However they are worded, all statements below give machine-learned estimates of the named method's results, not calculations or measurements. Some random noise has been added.

In the ML-estimated r²SCAN description of the interface between Al (001) and rock salt-type MgO (001) containing 0.40 ML of N (remark: not checked against measurements), the interfacial work of separation (both surfaces relaxed, impurity retained by the one that binds it more strongly) is 0.6 J/m².
For the relaxed interfacial work of separation of Al (111)/rhombohedral trifluoride-type AlF3 (01-12) with 6.9e14 atoms/cm² of H between film and substrate (remark: this method failed a lab check: a work of adhesion's change between two substrates), ML-estimated r2SCAN+rVV10 yields 1.0 J/m².
Result for the Cu (111)/C40-type TaSi2 (0001) interface after the addition of C at a dose of 8.9e14 cm^-2 (remark: not checked against measurements), ML-estimated r²SCAN level, film-substrate work of separation (including relaxation, with the impurity remaining on the surface where it is more stable): 2.2 J/m².
With ML-estimated r2SCAN+rVV10, the work of separation (relaxed separated slabs minus the joined interface, per unit area, with the impurity on its preferred side) for an overlayer of Au (111) on Mo-ended CuAl2-type Mo2B (001) with 0.94 ML of O at the buried interface (remark: this method has passed no lab check, and failed one on pairs that react) is 0.6 J/m².
The relaxed work of separation obtained with ML-estimated r2SCAN+rVV10 for the Au (111)/Ta-ended ε-Fe2N-type Ta2N (0001) interface with N at an areal density of 11.4 nm^-2 (remark: this method has passed no lab check, and failed one on pairs that react) is about 0.9 J/m².
The ML-estimated r²SCAN impurity-modified work of separation for the RuAl (110)/CrB-type TaB (111) interface after the addition of N at 1/3 monolayer coverage (remark: not checked against measurements) is 3.0 J/m².
Modelling the interface between CuZn (110) and molybdenum disilicide-type WSi2 (001) containing 6.5e14 N atoms per square centimetre (remark: not checked against measurements) with ML-estimated r²SCAN, one finds that the film-substrate work of separation (including relaxation, with the impurity remaining on the surface where it is more stable) is about 1.9 J/m².
Here the work of adhesion (energy per area to part the interface into relaxed surfaces, leaving the impurity where the energy is lower) for the TiAl (101)/rock salt-type LiCl (110) interface after the addition of N at an areal density of 10.0 nm^-2 (remark: this method failed a lab check: a work of adhesion's change between two substrates) is given by ML-estimated r2SCAN+rVV10 as 0.9 J/m².
The short answer is that the ML-estimated r2SCAN+rVV10 relaxed film-substrate work of separation for Sn (100) deposited over an amount of S equivalent to 0.42 ML on wurtzite-type GaN (10-10) (remark: this method failed its lab check) is 1.37 J/m².
For Pt3Sn (111) on O-ended delafossite-type PdCoO2 (0001) with F at an areal density of 12.3 nm^-2 trapped beneath the film (remark: this method has passed no lab check, and failed one on pairs that react), ML-estimated r2SCAN+rVV10 gives the work of separation (relaxed, with the impurity staying on whichever surface gives the lower energy) as 0.28 J/m².
The relaxed work of separation for the Al (001)-on-ζ-Fe2N-type Mo2C (110) interface carrying a sheet density of 8.4e14 Mg atoms per cm² (remark: not checked against measurements), according to ML-estimated r²SCAN, is 1.9 J/m².
Within the ML-estimated r²SCAN approximation, the relaxed interfacial work of separation for the NiAl (110)/anti-rutile-type Ti2N (110) interface with O at 1/4 monolayer coverage (remark: not checked against measurements) takes the value about 1.4 J/m².
Evaluating the relaxed separation work (lower of the values for leaving the impurity on the film or on the substrate) for the interface between W (110) and δ-MoN-type MoN (10-11) containing a sheet density of 1.3e15 F atoms per cm² (remark: not checked against measurements) with ML-estimated r²SCAN gives 1.1 J/m².
Question: For Hf (0001) bonded to Hf-ended aluminium diboride-type HfB2 (0001) with 13.5 O atoms per square nanometre in between (remark: not checked against measurements), what is the relaxed adhesion energy (work per area to split the interface, minimized over which surface keeps the impurity) in ML-estimated r²SCAN? Answer: 2.6 J/m².
Question: For monoclinic tungsten trioxide-type WO3 (001) covered first with F impurities at 1.3e15 cm⁻² and then with Co (0001) (remark: not checked against measurements), what is the work of adhesion (energy per area to part the interface into relaxed surfaces, leaving the impurity where the energy is lower) in ML-estimated r²SCAN? Answer: about 0.07 J/m².
With exchange and correlation described by ML-estimated r2SCAN+rVV10, the relaxed work of separation (impurity left on the energetically preferred surface) for Ru (0001) bonded to rutile-type OsO2 (110) with F at 1/2 monolayer coverage in between (remark: this method has passed no lab check, and failed one on pairs that react) is 1.7 J/m².
